Predictions of a model fitted to DFT for materials that may not exist (not simulated directly)

ML-r²SCAN with HSE06 band edges predicts that Pb replacing Bi in W<sub>2</sub>Bi<sub>2</sub>O<sub>9</sub> (Pbcn) (in the growth regime where the defect forms most readily) (remark: further charges may be stable) has a defect formation energy at mid-gap of 0.6 eV.
an ML model of a dielectric-dependent hybrid + spin-orbit coupling gives the junction between NaTaO<sub>3</sub> and Sr<sub>0.5</sub>Pb<sub>0.5</sub>Sn<sub>0.5</sub>Ti<sub>0.5</sub>O<sub>3</sub>, strained to LaInO<sub>3</sub> (001) (remark: this method failed a lab check) an electron barrier from NaTaO<sub>3</sub> into Sr<sub>0.5</sub>Pb<sub>0.5</sub>Sn<sub>0.5</sub>Ti<sub>0.5</sub>O<sub>3</sub> of 0.5 eV.
ML-r2SCAN predicts that Ti<sub>3</sub>Be/amorphous SiO<sub>2</sub> (remark: a learned potential made the glass) has an unrelaxed W<sub>sep</sub> of 3.3 J/m2.
ML-r²SCAN with HSE06 band edges gives antisite Sc on the Sm sublattice in ScSmO<sub>3</sub> (Pnma) (remark: further charges may be stable; 4f levels left out) a transition level ε(0/+1) measured from the VBM of 0.6 eV.
ML-r2SCAN gives Sc<sub>2</sub>Pt<sub>8</sub>Nb (C2/m) a formation energy from the elements of -0.9 eV atom⁻¹.
ML-r2SCAN predicts that a neutral vacant Zn site in AlInZn<sub>4</sub>Mg<sub>12</sub>Tl<sub>2</sub>Se<sub>18</sub> (Pm) (Zn-rich) has an E<sub>form</sub> of 0.9 eV.
ML-r²SCAN+rVV10 gives AgHoTeO (P3m1) a bulk modulus of 84 GPa.
ML-r2SCAN predicts that amorphous SiO2/HfO2 with an oxide layer of 75% Lu and 25% Ce (remark: a learned potential made the glass; this method failed a lab check; the HfO2 is largely crystalline) has a ΔV<sub>th</sub> of -0.32 V.